Machine-learning estimates, not calculations

Pd(111) on Sr2TiO4(001) (K2NiF4 structure) / ML-estimated r2SCAN+rVV10 (remark: this method failed a lab check: a work of adhesion's change between two substrates) / work of separation (WoS) 1.12 J/m²
MgPd (100) (Pm-3m) with a TmAu (111) (Pm-3m) overlayer / ML-estimated r2SCAN+rVV10 / work of interfacial separation 2.85 J/m²
TiIr3 (111) (Pm-3m) with a titanium aluminum carbide 312 (0001) (P6_3/mmc) overlayer / ML-estimated r2SCAN+rVV10 / work of interfacial separation 5.52 J/m²
cobalt (10-10) (P6_3/mmc) with a hafnium tritelluride (001) (P2_1/m) overlayer / ML-estimated r2SCAN+rVV10 / work of interfacial separation 1.62 J/m²